Machine-learning estimates, not calculations

1. monoclinic ZrO2 [P21/c], As in place of one Zr atom paired with Te on the O site: ML-HSE06 (remark: shallow levels aren't counted) depth of the +7/+5 level below the CBM 4.88 eV
2. Hf0.5Zr0.5O2 in hafnia's polar orthorhombic form, with Hf and Zr in alternate (001) planes, complex of Sb substituting for Hf and substitutional Ta on the Hf site at nearest-neighbour separation: ML-predicted HSE06 (remark: shallow levels aren't counted) E_C − ε(-1/-2) 0.41 eV
3. θ-Al2O3, Na_Al-Cu_i pair: surrogate HSE06 (remark: shallow levels aren't counted) +2/+1 transition level relative to the CBM (downward) 5.94 eV
4. monoclinic HfO2, Co_i-O_i pair: ML-predicted HSE06 (remark: shallow levels aren't counted) transition level below conduction band (-1/-2) 1.12 eV